ML estimates for real and hypothetical materials (not calculations)

When cubic potassium titanium silver fluoride K$_4$Ti$_2$Ag$_3$F$_{15}$ (space group Fm$\bar{3}$m) is calculated with ML-HSE06 hybrid DFT, the electronic permittivity is 2.29.